{"compound": "La1 O5 W1", "space_group": "#63", "method": "ML-r²SCAN", "hydrostatic bulk modulus [GPa]": 113}
{"compound": "C8 Hf3 N4 Ta15", "space_group": "#75", "method": "ML-r²SCAN", "hydrostatic bulk modulus [GPa]": 288}
{"compound": "Cd1 Li2 O2", "space_group": "#164", "method": "ML-r²SCAN", "hydrostatic bulk modulus [GPa]": 106}
{"compound": "Ru2 Sr2 Y3 Zr3", "space_group": "#156", "method": "ML-r²SCAN", "hydrostatic bulk modulus [GPa]": 39}